Estimates, from a fitted model

# ML-estimated thermal conductivity [W m⁻¹ K⁻¹]; ML-estimated bulk modulus B [GPa]; ML-estimated average atomic volume [Å³]
Cs₅ErW₄O₁₆ 1.07, 35.7, 19.55
Ba₈Sr₃Fe₄S₁₇ 0.91, 48.3, 26.8
Fe2CsSe2 1.11, 29.5, 24.7
CeRuS₂O 2.36, 110, 17.16
IBr₃ 0.76, 8.6, 35.4
Cr₃FeAg₃Te₇ 0.66, 46.6, 24.5
R-3 TmSiSe₃ 2.53, 36.8, 25.6
Ca1.008Zn0.246Mg0.738Fe0.005Mn0.003C2O6 4.26, 99, 10.68
Sc₁.₃₁Yb₀.₆₉Si₂O₇ 5.1, 161, 11.90
I11Ir3Ni 0.97, 20.3, 32.7
CoNiSb 22.8, 143, 14.38
Tb₂Ga₃BiO₉ 1.90, 144, 12.69
CsYW₂O₈ 2.52, 102, 14.11
Ca₄HoTl₃O₁₀ 1.71, 122, 14.05
RbLaTa₁.₉₄Sb₀.₀₆O₇ 1.70, 82, 15.09
Sn₀.₉₆Ge₀.₀₄Te 2.33, 37.8, 31.5
K₂Ga₃GeAs₅ 1.84, 34.4, 25.5
CrBS₃ 5.8, 51, 16.84
Tb2S 9.2, 73, 24.7
Rb₀.₀₃Cs₀.₉₇Cl 0.79, 18.0, 35.8
PbAuSe3 0.66, 32.2, 25.9
K4Er3FeBr15 0.75, 17.4, 32.6
Rb₃In₂Br₃F₆ 1.35, 25.7, 23.5
CaZn₂Bi₂ 2.09, 47.2, 27.2